Q: What does ML-r2SCAN with HSE06 band edges give for InAlAs2(110) contacted by NbRh (remark: this method failed a lab check)?
A: The n-type Schottky barrier height is 0.49 eV.

Q: What does ML-r2SCAN with HSE06 band edges give for Cd2SeTe(001) contacted by HfNi2Si2 (remark: this method failed a lab check)?
A: The n-type Schottky barrier height is 0.11 eV.

Task: estimate the ML-r2SCAN with HSE06 band edges result for gallium nitride (000-1) contacted by Nb6C5 (remark: this method failed a lab check).
Answer: n-type Schottky barrier height 0.90 eV

Task: estimate the ML-r2SCAN with HSE06 band edges result for AlGaN2(000-1) contacted by erbium dihydride (remark: this method failed a lab check; 4f levels left out).
Answer: n-type Schottky barrier height 1.34 eV

Q: What does ML-r2SCAN with HSE06 band edges give for 4H-SiC(000-1) contacted by calcium monosilicide (remark: this method failed a lab check)?
A: The n-type Schottky barrier height is 2.42 eV.

Task: estimate the ML-r2SCAN with HSE06 band edges result for AlGaN2(000-1) contacted by ZrMo2 (remark: this method failed a lab check).
Answer: n-type Schottky barrier height 1.07 eV

Q: What does ML-r2SCAN with HSE06 band edges give for aluminum antimonide (001) contacted by Ta3B4 (remark: this method failed a lab check)?
A: The n-type Schottky barrier height is 0.96 eV.

Q: What does ML-r2SCAN with HSE06 band edges give for aluminum antimonide (001) contacted by Mg2Au (remark: this method failed a lab check)?
A: The n-type Schottky barrier height is 0.84 eV.